Properties predicted by machine learning for real and hypothetical materials

We ran ML-r²SCAN on orthorhombic BaCd₂O₃(011) surface (Immm) (from the bulk band edges) and found that its ionization potential is 3.1 eV.
When the V_Pd⁰ defect in cubic Mg₂IrPd (Fm3̄m) (Pd-rich growth conditions) is calculated with ML-r²SCAN, the formation energy is 1.6 eV.
We ran ML-r2SCAN+rVV10 on ZrS₂ monolayer/Ag(110) and found that its unrelaxed work of separation is 0.9 J/m².
We ran ML-r²SCAN on a dilute Ga solute in Cu (Fm-3m) and found that its heat of solution from its element is -0.4 eV.
When the monoclinic Pt₅Se₄(001)/cubic YNiBi(110) interface is calculated with ML-r2SCAN+rVV10 (remark: this method failed a lab check), the work of separation is 1.7 J/m².
We ran ML-r2SCAN+rVV10 on Ti-terminated PbTiO₃(100) with a W(110) overlayer (remark: this method failed a lab check) and found that its work of separation is 2.3 J/m².
We ran ML-r2SCAN with HSE06's shift on amorphous Se61In14Te25 (remark: a learned potential made the glass; this method failed a lab check) and found that its predicted Tauc gap is 0.9 eV.
When the NaCl-type NdTe(100)/trigonal CaZn₂As₂(101̄1) interface is calculated with ML-r2SCAN+rVV10 (remark: this method failed a lab check), the work of separation is 0.7 J/m².
We ran ML-r2SCAN with HSE06 band edges on the Oᵢ defect in trigonal CsTa₃O₆(SeO₃)₂ (P3̄m1) (remark: further charges may be stable) and found that its transition level above valence band (+1/0) is 1.7 eV.
We ran ML-r2SCAN+rVV10 on bilayer CdS₂ (remark: this method failed a lab check) and found that its work of separation is 0.39 J/m².
When triclinic CdGa₄P₄Se (P1) is calculated with ML-r²SCAN, the static dielectric constant is 11.
We ran ML-r2SCAN+rVV10 on cubic Rb₂CeTeO₆(100) surface (Fm3̄m) and found that its ionization potential is 4.5 eV.